Formula; Symmetry; System; Functional; Result
Hf3RuIrLaInSb2; Pm; (21-1) surface; ML-r2SCAN; surface energy 1.34 J/m2
ZnCuGe₂P₄; I4̄2m; -; ML-r2SCAN+rVV10; modulus of rigidity (G) 38.3 GPa
YAgO₂; Pna2₁; -; ML-r2SCAN+rVV10; effective mass of holes 3.4 m₀
Zr₅Ti₂Si₂W₆; F4̄3m; -; ML-r2SCAN+D4; modulus of rigidity (G) 72 GPa